According to ML-HSE06 with spin–orbit coupling, InAs0.125P0.875/Hg0.5Mg0.5Se on InP(001) (remark: this method failed a lab check) has a conduction band offset of Hg0.5Mg0.5Se with respect to InAs0.125P0.875 of -0.3 eV.
According to ML-HSE06 with spin–orbit coupling, the Al0.6875Ga0.3125Sb/Hg0.125Cd0.3125Mg0.5625Se heterojunction (substrate: InP(001)) (remark: this method failed a lab check) has a conduction band offset of Hg0.125Cd0.3125Mg0.5625Se with respect to Al0.6875Ga0.3125Sb of -0.7 eV.